Estimated by a model fitted to DFT

A tellurium–tungsten defect pair (Te(O)–W(Hf)) in monoclinic HfO2 (P2_1/c, No. 14) was studied in ML-DFT-HSE06, where its binding energy (> 0 is attractive) for Te(O)^{0} + W(Hf)^{-} ⇌ (Te(O)-W(Hf))^{-} equals 1.29 eV.
Within estimated DFT-HSE06, a hafnium-for-aluminum substitution next to a vanadium interstitial defect in alpha-Al2O3 (remark: shallow levels aren't counted) is found to have a (2+/+) double donor level above the valence band of 5.27 eV.
A cadmium–sodium defect pair (Cd(Zr)–Na(i)) in monoclinic O2Zr was studied in ML-estimated DFT-HSE06, where its binding energy (> 0 is attractive) for Cd(Zr)^{+} + Na(i)^{+} ⇌ (Cd(Zr)-Na(i))^{2+} equals 0.2 eV.
Within surrogate DFT-r2SCAN, N migration by the vacancy mechanism in SiC (P63mc) (4H, on C's site, paired with a vacancy of C, charge +1) is found to have a migration barrier of 4.03 eV.
Within estimated DFT-HSE06, a silver–calcium defect pair (Ag(Ti)–Ca(Ti)) in rutile O2Ti is found to have a binding energy (> 0 is attractive) for Ag(Ti)^{-} + Ca(Ti)^{0} ⇌ (Ag(Ti)-Ca(Ti))^{-} of 0.62 eV.
Al on Zr's site next to In on Hf's site in HfZrO4 (Pc) (an ordered alloy) was studied in estimated DFT-HSE06, where its binding energy (> 0 is attractive) for neutral defects equals 1.2 eV.
Within ML-estimated DFT-HSE06, a tungsten–zirconium defect pair (W(Sn)–Zr(Sn)) in romarchite (OSn) is found to have a binding energy (> 0 is attractive) for neutral defects of 0.08 eV.
Within estimated DFT-HSE06, interstitial Cl next to interstitial Ni in diamond cubic Si (Fd-3m) is found to have a binding energy (> 0 is attractive) for Cl(i)^{+} + Ni(i)^{0} ⇌ (Cl(i)-Ni(i))^{+} of 0.27 eV.
A calcium–silicon defect pair (Ca(Ga)–Si(Zn)) in GaInO4Zn (P2/m, No. 10) (atomically ordered alloy) was studied in ML-DFT-HSE06, where its binding energy (> 0 is attractive) for E_F at the CBM equals 0.85 eV.
A strontium–chlorine defect pair (Sr(Ga)–Cl(i)) in zinc-blende AsGa (F-43m, No. 216) was studied in ML-DFT-HSE06, where its binding energy (> 0 is attractive) for Sr(Ga)^{-} + Cl(i)^{-} ⇌ (Sr(Ga)-Cl(i))^{2-} equals 0.18 eV.
Within estimated DFT-HSE06, a gallium–carbon defect pair (Ga(Si)–C(i)) in alpha-quartz O2Si (P3_221, No. 154) (remark: shallow levels aren't counted) is found to have a (+/0) donor level above the valence band of 3.61 eV.
A nitrogen–beryllium defect pair (N(C)–Be(i)) in C (Fd-3m, No. 227) was studied in surrogate DFT-HSE06 (remark: shallow levels aren't counted), where its (+/0) donor level above the valence band equals 3.12 eV.